Task: estimate the ML-DFT (r2SCAN) result for Zr6RuAs (P-1).
Answer: (ρλ)_max (worst transport axis) 28.1 ×10⁻¹⁶ Ω m²

Q: What does ML-DFT (r2SCAN) give for RhZnSi2 (P4/nmm, No. 129)?
A: The (ρλ)_max (worst transport axis) is 22.2 ×10⁻¹⁶ Ω m².

Q: What does ML-DFT (r2SCAN) give for Sr3Ag2 (P4/mbm, No. 127)?
A: The (ρλ)_max (worst transport axis) is 29.9 ×10⁻¹⁶ Ω m².

Q: What does ML-DFT (r2SCAN) give for K3Zn2O4 (C2/c, No. 15)?
A: The (ρλ)_max (worst transport axis) is 120 ×10⁻¹⁶ Ω m².

Q: What does ML-DFT (r2SCAN) give for MnCuAs2 (P4/nmm)?
A: The (ρλ)_max (worst transport axis) is 36.9 ×10⁻¹⁶ Ω m².

Task: estimate the ML-DFT (r2SCAN) result for SrLa2Ga4Te2Rh (P312, No. 149).
Answer: (ρλ)_max (worst transport axis) 61 ×10⁻¹⁶ Ω m²

Task: estimate the ML-DFT (r2SCAN) result for BaCa2Zn2Al2 (R-3m, No. 166).
Answer: (ρλ)_max (worst transport axis) 42.5 ×10⁻¹⁶ Ω m²

Task: estimate the ML-r2SCAN+U result for BiCu2O4 (Fddd).
Answer: (ρλ)_max (worst transport axis) 112 ×10⁻¹⁶ Ω m²

Task: estimate the ML-DFT (r2SCAN) result for ScPd (Cmcm, No. 63).
Answer: (ρλ)_max (worst transport axis) 18.9 ×10⁻¹⁶ Ω m²

Q: What does ML-DFT (r2SCAN) give for V2Co3B2 (Cmmm, No. 65)?
A: The (ρλ)_max (worst transport axis) is 21.8 ×10⁻¹⁶ Ω m².

Q: What does ML-DFT (r2SCAN) give for IrPt2In2 (P-3m1, No. 164)?
A: The (ρλ)_max (worst transport axis) is 20.7 ×10⁻¹⁶ Ω m².

Task: estimate the ML-DFT (r2SCAN) result for GaPd3Sb4 (R3, No. 146).
Answer: (ρλ)_max (worst transport axis) 20.5 ×10⁻¹⁶ Ω m²

Q: What does ML-DFT (r2SCAN) give for Mn2Zn10AsPtAu10 (Cmm2, No. 35)?
A: The (ρλ)_max (worst transport axis) is 24.0 ×10⁻¹⁶ Ω m².

Q: What does ML-DFT (r2SCAN) give for Mg2RuAg6 (C2/m)?
A: The (ρλ)_max (worst transport axis) is 18.5 ×10⁻¹⁶ Ω m².

Q: What does ML-DFT (r2SCAN) give for CoRhSb2 (P-3m1, No. 164)?
A: The (ρλ)_max (worst transport axis) is 16.9 ×10⁻¹⁶ Ω m².

Task: estimate the ML-DFT (r2SCAN) result for UZrGa (P2/m, No. 10).
Answer: (ρλ)_max (worst transport axis) 30.1 ×10⁻¹⁶ Ω m²

Q: What does ML-DFT (r2SCAN) give for Co5Pt (Cm, No. 8)?
A: The (ρλ)_max (worst transport axis) is 10.9 ×10⁻¹⁶ Ω m².

Q: What does ML-DFT (r2SCAN) give for MgRh4Ga3 (R-3m, No. 166)?
A: The (ρλ)_max (worst transport axis) is 22.3 ×10⁻¹⁶ Ω m².

Task: estimate the ML-DFT (r2SCAN) result for ScRuB4 (Cmmm, No. 65).
Answer: (ρλ)_max (worst transport axis) 26.0 ×10⁻¹⁶ Ω m²

Task: estimate the ML-DFT (r2SCAN) result for Sr2Cu2Sn4Pd3Pt2 (C2/m, No. 12).
Answer: (ρλ)_max (worst transport axis) 37.5 ×10⁻¹⁶ Ω m²

Q: What does ML-DFT (r2SCAN) give for V4Co (I4/m)?
A: The (ρλ)_max (worst transport axis) is 11.4 ×10⁻¹⁶ Ω m².

Task: estimate the ML-r2SCAN+rVV10 result for Y2HfMgZnP2 (R-3m).
Answer: (ρλ)_max (worst transport axis) 55 ×10⁻¹⁶ Ω m²

Task: estimate the ML-DFT (r2SCAN) result for Zr14NbRu (Cmmm, No. 65).
Answer: (ρλ)_max (worst transport axis) 17.8 ×10⁻¹⁶ Ω m²

Task: estimate the ML-DFT (r2SCAN) result for Ca2Ni3Sn (R-3m, No. 166).
Answer: (ρλ)_max (worst transport axis) 19.1 ×10⁻¹⁶ Ω m²

Task: estimate the ML-DFT (r2SCAN) result for TiFeRu4Pt2 (P4/mmm, No. 123).
Answer: (ρλ)_max (worst transport axis) 14.6 ×10⁻¹⁶ Ω m²

Q: What does ML-DFT (r2SCAN) give for LaV2Zn2Ni4RuRh3 (I-4m2, No. 119)?
A: The (ρλ)_max (worst transport axis) is 44.5 ×10⁻¹⁶ Ω m².

Q: What does ML-DFT (r2SCAN) give for MnAl4 (Cm, No. 8)?
A: The (ρλ)_max (worst transport axis) is 60 ×10⁻¹⁶ Ω m².

Q: What does ML-DFT (r2SCAN) give for Tl3Ta4O12 (R-3m, No. 166)?
A: The (ρλ)_max (worst transport axis) is 56 ×10⁻¹⁶ Ω m².

Task: estimate the ML-DFT (r2SCAN) result for Ba2Zr7Sb4Ir3Pt4 (Cmcm, No. 63).
Answer: (ρλ)_max (worst transport axis) 119 ×10⁻¹⁶ Ω m²

Task: estimate the ML-DFT (r2SCAN) result for V2Pt2Zn15 (R-3m, No. 166).
Answer: (ρλ)_max (worst transport axis) 33.2 ×10⁻¹⁶ Ω m²

Task: estimate the ML-DFT (r2SCAN) result for V5Zn4Mn (R-3, No. 148).
Answer: (ρλ)_max (worst transport axis) 34.4 ×10⁻¹⁶ Ω m²

Q: What does ML-DFT (r2SCAN) give for Sc2RuSi2 (P4/mbm, No. 127)?
A: The (ρλ)_max (worst transport axis) is 28.0 ×10⁻¹⁶ Ω m².